compound	space group	functional	remark	result
Au(001) bonded to ZrC(110) (rock salt type)	-	ML-r²SCAN+rVV10	this method failed a lab check	ideal work of separation 3.02 J/m²
P42/nmc ZrO2(100) covered by P63/mmc Zr(10-11), fit 2	-	ML-r²SCAN+rVV10 with HSE06 band edges	this method failed a lab check	n-type SBH 0.92 eV
Y4CN	Imma	ML-DFT-r2SCAN	-	bulk resistivity at room temperature 50 μΩ·cm
C15H16N4O	P-1	ML-DFT-r2SCAN	-	static relative permittivity 3.96